Learned estimates of DFT results for known or invented materials.

Formula  Space group  System  Method  Remark  Result
RhPdGe6  Pmm2  -  ML-r2SCAN  -  intraband plasma frequency 4.26 eV
AgTaF6(001)/hexagonal BN(0001) heterojunction  -  -  ML-r2SCAN+rVV10 with HSE06 band edges  -  valence-band offset (AgTaF6 minus BN) -1.19 eV
amorphous Ni71P16Zr13  -  -  ML-r2SCAN  a learned potential made the glass  density (d) 8.03 g/cm³
(102)-oriented ScCuSe2 surface  P2_1/c  -  ML-r2SCAN  -  IP 5.18 eV
interface between Ni2Ge and AlGaAs2(110)  -  -  ML-r2SCAN  -  energy per unit interface area 1.08 J m⁻²
Sr3Mn2PbO9  R-3m  (10-14) surface, from the bulk band edges  ML-r2SCAN+U  -  IP 5.97 eV
NbW2AlC2  P3221  -  ML-PBEsol  -  bulk modulus B 266 GPa
NaPO3  Pnna  -  ML-r2SCAN  -  hole effective mass 7.1 m0
Re(0001) on MgWO4(−111) (wolframite structure)  -  -  ML-r2SCAN+rVV10 with HSE06 band edges  -  electron barrier height 0.94 eV
PtS4F  P-1  -  ML-r2SCAN+rVV10  -  shear modulus of elasticity 12.1 GPa
Sr2AlSi2  Cmmm  -  ML-r2SCAN  -  bulk modulus B 48.2 GPa
(100)-oriented Ba2Cu3VS6 surface  C2/c  from the bulk band edges  ML-HSE06  -  IP 4.86 eV